{"compound": "diamond-structured C(110) with a Pb(001) overlayer", "method": "ML-r2SCAN+rVV10", "remark": "this method failed a lab check", "ideal work of separation (W_sep) [J m-2]": 1.89}